# A fitted model's guesses for materials that may not exist

ML-r2SCAN+rVV10 predicts that SiB3(110) deposited on KMgF3(100) (remark: this method failed a lab check) has a W_sep of 0.85 J/m².

ML-r2SCAN+rVV10 with HSE06 band edges gives MgGeAs2(001) grown on Th2N2Te(103) a barrier height for holes going from MgGeAs2 to Th2N2Te of 0.32 eV.

ML-HSE gives K3Ac3NpS8 (R-3m, no. 166) a predicted electronic band gap of 2.86 eV.

ML-r²SCAN gives Ba2Pt6SiSb (C2/m, no. 12) a shear modulus G of 29.3 GPa.

ML-r²SCAN predicts that GeSi2N4 (Cc) has a mh* of 1.70 m0.

ML-r²SCAN predicts that ZnTe(110) contacted by Ni2B has an interface energy of 1.46 J/m².

ML-r2SCAN+rVV10 predicts that glassy Ag0.39Te0.61 (remark: a learned potential made the glass) has a Young's modulus E of 34.0 GPa.

ML-r2SCAN+rVV10 gives P2/c Lu2WO6(001) on P21/c Pt5Se4(001) (remark: this method failed a lab check) a W_sep of 0.89 J/m².

ML-r²SCAN predicts that Mg4RuPtGe2 (P-6m2, no. 187) has an unscreened plasma frequency of 4.79 eV.

ML-r²SCAN predicts that Sc6AlBi2 (P-62m, no. 189) has a formation enthalpy of -0.55 eV per atom.

ML-r²SCAN predicts that a (01-12)-oriented K7SnH7F16 surface (R-3m, no. 166) has an ionization potential (IP) of 7.52 eV.

an ML model of a learned potential predicts that glassy Si0.2As0.21Te0.18Se0.41 has a mass density (ρ) of 3.85 g/cc.